Machine-learning estimates, not calculations

3C-SiC, Li_Si-Be_i pair by ML-predicted HSE06 => binding energy (positive if they attract) (Li_Si(-2) + Be_i(+2) → Li_Si–Be_i(0)) 3.93 eV
polar orthorhombic HfO2, complex of interstitial Na and an extra Fe atom between lattice sites at nearest-neighbour separation by estimated HSE06 (remark: shallow levels aren't counted) => CBM-referenced depth of ε(+2/+1) 2.68 eV